{"formula": "Er2CaS4", "sg": "Pnma, No. 62", "xc": "ML-r2SCAN+rVV10", "electron effective mass [m_e]": 0.52}
{"formula": "VMgO2", "sg": "Pmmn, No. 59", "xc": "ML-r2SCAN+U", "electron effective mass [m_e]": 0.43}
{"formula": "CaHfV2O8", "sg": "I-4m2", "xc": "ML-r2SCAN", "electron effective mass [m_e]": 1.02}
{"formula": "Pr4B2O9", "sg": "P2_1/c, No. 14", "xc": "ML-r2SCAN", "electron effective mass [m_e]": 1.72}
{"formula": "Si9H7FO", "sg": "P-1, No. 2", "xc": "ML-r2SCAN+rVV10", "electron effective mass [m_e]": 0.97}
{"formula": "Ru2Rb3Cl9", "sg": "P6_3/mmc, No. 194", "xc": "ML-r2SCAN+rVV10", "electron effective mass [m_e]": 12.2}
{"formula": "CsScW2O8", "sg": "P-3m1", "xc": "ML-r2SCAN+rVV10", "electron effective mass [m_e]": 1.40}
{"formula": "U2Cs3Br9", "sg": "C2/c, No. 15", "xc": "ML-r2SCAN+U+rVV10", "electron effective mass [m_e]": 2.8}
{"formula": "Sc3PdNa3O8", "sg": "R-3m, No. 166", "xc": "ML-r2SCAN", "electron effective mass [m_e]": 1.12}
{"formula": "C4H14N2O6Se2Zn", "sg": "C2/c, No. 15", "xc": "ML-r2SCAN+rVV10", "electron effective mass [m_e]": 3.4}
{"formula": "K3Cs2SbTe2S2O14", "sg": "P-3m1, No. 164", "xc": "ML-r2SCAN", "electron effective mass [m_e]": 1.07}
{"formula": "DyTm3O6", "sg": "Ia-3", "xc": "ML-r2SCAN", "electron effective mass [m_e]": 0.50}
{"formula": "CaNaPS4", "sg": "I4/mcm, No. 140", "xc": "ML-r2SCAN", "electron effective mass [m_e]": 0.78}
{"formula": "LiPO4", "sg": "C2/c, No. 15", "xc": "ML-r2SCAN+rVV10", "electron effective mass [m_e]": 4.5}
{"formula": "Cr5CsS8", "sg": "C2/m, No. 12", "xc": "ML-r2SCAN", "electron effective mass [m_e]": 2.19}
{"formula": "MgCaCl4", "sg": "P2/m, No. 10", "xc": "ML-r2SCAN+rVV10", "electron effective mass [m_e]": 0.70}
{"formula": "Sr2GeP2", "sg": "P2_1/c, No. 14", "xc": "ML-r2SCAN+rVV10", "electron effective mass [m_e]": 0.54}
{"formula": "ZnSb2F12", "sg": "P-1", "xc": "ML-r2SCAN+rVV10", "electron effective mass [m_e]": 0.69}
{"formula": "WNa2O2F4", "sg": "P2_13, No. 198", "xc": "ML-r2SCAN", "electron effective mass [m_e]": 23.0}
{"formula": "YPbO2N", "sg": "P63cm", "xc": "ML-r2SCAN", "electron effective mass [m_e]": 0.37}
{"formula": "Co2V6Li4Te2P2O23", "sg": "C2/m, No. 12", "xc": "ML-r2SCAN+U", "electron effective mass [m_e]": 7.3}
{"formula": "Bi3SbS6", "sg": "Cmc2_1, No. 36", "xc": "ML-r2SCAN+rVV10", "electron effective mass [m_e]": 0.50}
{"formula": "CdK6Cl8", "sg": "Fm-3m, No. 225", "xc": "ML-r2SCAN+rVV10", "electron effective mass [m_e]": 0.59}
{"formula": "Lu2CBr2", "sg": "Immm", "xc": "ML-r2SCAN+rVV10", "electron effective mass [m_e]": 0.44}
{"formula": "Cu2HfO3", "sg": "P-62m", "xc": "ML-r2SCAN", "electron effective mass [m_e]": 0.67}
{"formula": "MgPb2Br6", "sg": "C2/m, No. 12", "xc": "ML-r2SCAN+rVV10", "electron effective mass [m_e]": 0.59}
{"formula": "HfSbNbO6", "sg": "P42nm", "xc": "ML-r2SCAN+U", "electron effective mass [m_e]": 3.5}
{"formula": "Li3B7O12", "sg": "P-4m2, No. 115", "xc": "ML-r2SCAN", "electron effective mass [m_e]": 0.78}
{"formula": "V2NpTl2S6", "sg": "Cm, No. 8", "xc": "ML-r2SCAN", "electron effective mass [m_e]": 4.2}
{"formula": "Ti2KCs5O7", "sg": "P2_1, No. 4", "xc": "ML-r2SCAN", "electron effective mass [m_e]": 0.60}
{"formula": "NbTlO2F2", "sg": "P2_1/m, No. 11", "xc": "ML-r2SCAN", "electron effective mass [m_e]": 1.90}
{"formula": "RhLiSeO", "sg": "R3m, No. 160", "xc": "ML-r2SCAN", "electron effective mass [m_e]": 0.67}